Estimates for ideal, clean interfaces

At the ML-r2SCAN+rVV10 level, La(001)/AlF3(01−12) (rhombohedral trifluoride structure) (remark: this method failed a lab check: a work of adhesion's change between two substrates) shows an ideal work of separation (W_sep) of 1.01 J/m². At the ML-r2SCAN+rVV10 level, Pm-3m PaIr3(100) on an I4/mcm Hf2Si(211) substrate shows a separation work of 5.47 J/m². According to ML-r2SCAN+rVV10, Fm-3m Co(110) on Fd-3m Lu2Ti2O7(110) (remark: this method failed a lab check: work of separation) has a separation work of 1.37 J/m². At the ML-r2SCAN+rVV10 level, I4/mcm Ta2B(101) on a P-6m2 WC(10-10) substrate shows a separation work of 4.89 J/m². At the ML-r2SCAN+rVV10 level, P21/c ZnAs2(100) on F-43m AlAs(100) shows a separation work of 1.06 J/m². At the ML-r2SCAN+rVV10 level, P63/mmc AuSn(10-11) on a Fm-3m KCl(100) substrate (remark: this method failed a lab check: work of separation) shows a separation work of 0.35 J/m². According to ML-r2SCAN+rVV10, P4/mmm PdHg(101) on an I4/mmm TiGa3(112) substrate has a separation work of 2.14 J/m². According to ML-r2SCAN+rVV10, P63/mmc Zr(10-11) on a P63/mmc Mg(0001) substrate has a separation work of 2.11 J/m².